Surrogate-model predictions

At the ML-predicted HSE06 level, the As interstitial [+1] in zinc-blende ZnSe shows an activation energy for migration of 0.61 eV.

According to ML-estimated r2SCAN, the interstitial S atom, q = +2 in CaF2 (fluorite-type) has a rate-limiting migration barrier of 1.43 eV.

According to ML-predicted r2SCAN, C-site W with an adjacent C vacancy in charge state -2 in 3C-SiC has a migration barrier of 4.72 eV.

At the ML-r2SCAN level, Ag on Al moving with a neighbouring V_Al with charge -5 in Al2O3 (corundum) shows an activation energy for migration of 2.33 eV.

According to surrogate r2SCAN, interstitial Ba in charge state +2 in HfO2 (polar orthorhombic) has a migration enthalpy of 1.93 eV.

According to estimated r2SCAN, interstitially diffusing Ge, q = +2 in Y3Al5O12 (garnet) has a migration barrier of 0.88 eV.

At the ML-estimated r2SCAN level, arsenic hopping via vacancies in BeO (space group P63mc) (wurtzite, on Be's site, paired with a vacancy of Be, charge -1) shows a migration barrier of 2.77 eV.

According to ML-estimated HSE06, mobile interstitial Pd carrying total charge +1 in bixbyite Y2O3 has an energy barrier for diffusion (excluding formation) of 0.87 eV.

According to ML-r2SCAN, P in interstitial configuration in charge state +1 in In2O3 (bixbyite) has a migration barrier of 1.68 eV.

At the ML-predicted HSE06 level, O migration by the vacancy mechanism in ZnTe (space group F-43m) (zinc-blende, on Te's site, paired with a vacancy of Te, charge +2) shows a migration barrier of 1.54 eV.

At the estimated r2SCAN level, interstitial Hf in the +1 charge state in InGaAs2 (ordered zinc-blende) shows a long-range migration barrier of 1.26 eV.

According to estimated r2SCAN, Fe interstitial in charge state 0 in rutile GeO2 has a long-range migration barrier of 0.38 eV.

At the ML-predicted r2SCAN level, migration of interstitial antimony in SnO2 (space group P42/mnm) (rutile, charge +1) shows a hopping barrier for long-range diffusion of 0.81 eV.

According to surrogate r2SCAN, the +2 state of mobile interstitial Mn in ZrO2 (tetragonal) has an activation energy for migration of 2.17 eV.

According to ML-predicted r2SCAN, the -1 state of vacancy-mediated As_O (V_O partner) in TiO2 (space group P42/mnm) (rutile) has a migration barrier of 2.52 eV.

At the surrogate r2SCAN level, mobile interstitial Ru, q = +2 in cuprite Cu2O shows a kinetic barrier to long-range diffusion of 1.03 eV.

At the estimated r2SCAN level, scandium hopping via vacancies in W (space group Im-3m) (bcc, on W's site, paired with a vacancy of W) shows a migration barrier of 1.94 eV.

At the surrogate r2SCAN level, the interstitial F atom in the +1 charge state in SiO2 (space group P3221) (α-quartz) shows a migration energy of 1.12 eV.

At the ML-predicted r2SCAN level, Ru migration by the interstitial mechanism in MoS2 (space group P63/mmc) (bulk 2H, charge +2) shows a migration enthalpy of 1.32 eV.